Output of a DFT surrogate (not simulated directly)

Crystal & Symmetry & System & Theory & Remark & Result \\
\hline
CoH$_{11}$ILu$_2$OSi$_{16}$ & P-1 & - & ML-r2SCAN+rVV10 & - & valence-band hole effective mass 1.6 m_0 \\
amorphous O$_6$P$_{30}$Si$_{64}$ (2.358 g/cm3) & - & - & ML-r2SCAN+rVV10 & a learned potential made the glass & E$_{form}$ -0.1 eV per atom \\
ErBi/GaAs(100) interface & - & - & ML-r²SCAN & - & interfacial energy 0.1 J/m^2 \\
Ag$_2$BaSSe$_3$Si & P1 & - & ML-r2SCAN+rVV10 & - & K$_0$ 43 GPa \\
H$_3$LiRa & Pm-3m & (211) facet & ML-r²SCAN & - & γ$_{surf}$ 0.6 J/m^2 \\
Sb/Ge0.90625Sn0.09375 on GaAs(001) & - & - & ML-HSE06 + spin-orbit coupling & this method failed a lab check & CBO (Ge$_{0.90625}$Sn$_{0.09375}$ − Sb) -0.2 eV \\
Ge$_3$LaTi$_2$ & P-42m & (111) facet & ML-r²SCAN & - & work function Φ 3.8 eV \\
Rb$_2$Cd(H$_2$P$_2$O$_7$)$_2$·2H$_2$O & P-1 & point defect Cd$_{\mathrm{i}}$ & ML-HSE06 & further charges may be stable & (+1/0) defect level above the top of the valence band 3.9 eV \\